Estimates for ideal, clean interfaces

[ML-estimated r2SCAN+rVV10] cubic Ac(100)/hexagonal Ru(0001) interface: W_sep = 3.1 J m-2